According to ML-r2SCAN, MgO-BaO glass (molar ratio 83:17) (remark: a learned potential made the glass) has an ε(0) of 11.7. At the ML-r²SCAN+rVV10 level, FrRb3S2 (P-4m2) shows a shear modulus of 6.5 GPa. According to ML-r²SCANh, KLiSn2Te3 (P63mc) (remark: without LO-TO splitting) has a highest phonon wavenumber at q = 0 (without LO–TO splitting) of 328 1/cm. According to ML-r²SCAN+rVV10, GeS2 (P-3m1) has an effective mass of a hole (m*h) of 0.92 m₀. According to ML-r2SCAN, Ag3Y on top of amorphous SiO2 (remark: a learned potential made the glass) has a rigid work of separation of 1.16 J/m2. According to ML-r²SCAN+rVV10, the CuIn5Se8(1 0 0) surface (P-42m) has a surface energy γ of 0.58 J/m2. At the ML-HSE06+SOC level, the AlSb/Si0.15625Ge0.84375 heterojunction, pseudomorphic on Si(001) (remark: this method failed a lab check) shows a valence band discontinuity ΔEv (positive if higher in the first layer) of 0.15 eV. At the ML-r2SCAN level, Ni3Tl on top of amorphous Al2O3 (remark: a learned potential made the glass) shows a rigid work of separation of 0.50 J/m2. According to ML-r²SCAN+rVV10, the hexagonal CdS (10-10)/SrZn2P2 (10-11) interface (remark: this method failed a lab check) has a work of separation of 0.62 J/m2. According to ML-r2SCAN, NOF (R3) has a high-frequency dielectric constant ε∞ (r2SCAN) of 2.13. At the ML-r2SCAN level, SiO2–MgO–Al2O3 glass (62.5 mol% SiO2, 33.3 mol% MgO, 4.2 mol% Al2O3) (remark: a learned potential made the glass) shows an ε(0) of 6.00. At the ML-HSE06 level, Ta3Se4 (P63/m) shows an estimated bandgap energy of 0.00 eV. At the ML-G0W0 with spin-orbit coupling level, Ba21Sr3Rh8C24O24 (P43) shows an estimated bandgap energy of 1.66 eV. At the ML-r²SCAN+U level, the SrZnCr(AsO4)2(0 0 1) surface (P-1) (from the bulk band edges) shows an ionization potential of 3.34 eV. At the ML-r2SCAN level, Zn0.52Ta0.48O1.19N0.35 glass (remark: a learned potential made the glass) shows a formation energy per atom of -2.03 eV atom⁻¹. According to ML-HSE06, Cr2SeO6 (P42/mnm) has an estimated bandgap energy of 2.95 eV. According to ML-r²SCAN+U, the Cu2MoO5(1 0 0) surface (Cmce) (from the bulk band edges) has an ionization potential of 6.82 eV. At the ML-r²SCAN+U+rVV10 level, NiHCO3 (P21/c) shows a formation energy of -1.23 eV atom⁻¹. According to ML-r²SCAN+rVV10, a dilute Si solute in Sb (Cmce) has an impurity solution energy relative to its pure element of 0.67 eV. At the ML-r²SCAN+rVV10 level, the BaSrTi2O6 (100) [perovskite (110)]/BaSnO3 (100) interface (remark: this method failed a lab check) shows a work of separation of 1.93 J/m2. According to ML-r2SCAN, the Nb3Mo2Si3C(21-30) surface (P63/mcm) has a surface energy γ of 2.45 J/m2. At the ML model of a learned potential level, Ga0.52Sc0.4Mg0.08O0.81N0.43 glass shows a density (d) of 4.16 g/cm^3. According to ML-r²SCAN+rVV10, the Hf8TiCr7Cu8S32(1 0 7) surface (I-4) has an ionization potential of 5.19 eV. According to ML-r2SCAN, Li3Ti6NbIn2 (P4/mmm) has an ωp of 1.87 eV. At the ML-r2SCAN level, the La(N3)F2(0 1 1) surface (P21/m) (from the bulk band edges) shows an ionization potential of 6.95 eV. According to ML-r2SCAN, amorphous Si76Al24 oxide (remark: a learned potential made the glass) has an ε(0) of 4.39. At the ML-HSE06+SOC level, the AlSb/In0.1875Ga0.8125As0.1875Sb0.8125 heterojunction, pseudomorphic on In0.875Ga0.125As0.8125P0.1875(001) (remark: this method failed a lab check) shows a conduction band discontinuity ΔEc (positive if higher in the second layer) of -0.47 eV. At the ML-r2SCAN level, crystalline Zr3ScN4 on top of amorphous Al2O3, with 2 interfacial O atoms per nm² (remark: a learned potential made the glass) shows a rigid work of separation of 3.46 J/m2. According to ML-r²SCAN and r²SCAN+rVV10, MgMn5Se6 (C2/m) has an ε(0) of 21.8. According to ML-r2SCAN, La40Ni36B24 glass (at.%) (remark: a learned potential made the glass; the modulus is about 15% above a fully relaxed glass's) has a Young modulus of 48.1 GPa. At the ML-PBEsol+SOC level, SrPtZn2Al (Imm2) shows an electrical resistivity at 300 K of 19.1 μΩ cm. According to ML-r2SCAN, Sc8Hg8Pd9Rh3 (P4/mmm) has a shear modulus of 35.8 GPa.